Approximate values from a learned model.

ML-r2SCAN run on ordered Mg₃Be₂Sn₅As₂.₅P₇.₅ (C2, monoclinic) finished: mean lattice thermal conductivity with one isotope of each element at 300 K by the Boltzmann equation in r2SCAN = 14.1 W/(m K)